At the ML-r2SCAN meta-GGA level, Y3Zn3Al (Cmcm) shows a transverse sound speed of 2.7 km/s.